Surrogate-model predictions

According to ML-r2SCAN+rVV10, Fm-3m PrH2(111) on P63/mmc V2AlC(10-10) has an ideal work of separation of 1.37 J/m^2.
At the ML-r2SCAN+rVV10 level, LaOBr(001) (P4/nmm) with a TiN(100) (Fm3̄m) overlayer (remark: this method failed a lab check: work of separation) shows an ideal work of separation of 0.52 J/m^2.